Q: What does ML-PBEsol + spin-orbit coupling give for Zr$_{3}$HfC$_{4}$ (Pm$\bar{3}$m, cubic)?
A: The resistivity at 300 K is 17.1 μΩ cm.

Q: What does ML-r2SCAN+rVV10 give for the Cu(001)/Ti$_{2}$N(111) interface (remark: this method failed a lab check)?
A: The work of separation is 2.86 J/m².

Q: What does ML-r2SCAN meta-GGA give for Zn$_{2}$Rh$_{7}$Ba$_{3}$ (R3m, rhombohedral)?
A: The bulk modulus is 102 GPa.

Q: What does ML-r2SCAN with HSE06 band edges give for a PdSi/In$_{2}$AsP(001) Schottky junction (remark: this method failed a lab check)?
A: The electron barrier is 0.02 eV.

Task: estimate the ML-r2SCAN with HSE06 band edges result for Si on Ga's site in Sr2GaSbO6 (I4/m) (remark: further charges may be stable).
Answer: transition level above valence band (+1/0) 3.24 eV

Task: estimate the ML-r2SCAN+U and HSE06 result for Li2AlGaO4 (P-3m1).
Answer: static permittivity 11.1

Task: estimate the ML model of the study of a defect (r2SCAN+rVV10, against HSE06's band edges) result for chlorine at an interstitial site in ZnAg$_{2}$GeTe$_{3}$S (Cm, monoclinic) (remark: further charges may be stable).
Answer: defect's formation energy in mid-gap, under the growth that favours it 1.72 eV

Task: estimate the ML-r2SCAN meta-GGA result for the (3$\bar{1}$$\bar{2}$1) face of FeSc$_{4}$Hf$_{2}$N$_{2}$ (P$\bar{3}$1m, trigonal).
Answer: work function 3.23 eV